Estimated by a model fitted to DFT

According to ML-HSE06, the nearest-neighbour pair of substitutional As on the O site and the Ag-on-Ga substitution in β-Ga2O3 has a binding energy (positive if they attract) (Ag_Ga(-1) + As_O(+2) → Ag_Ga–As_O(+1)) of 3.28 eV.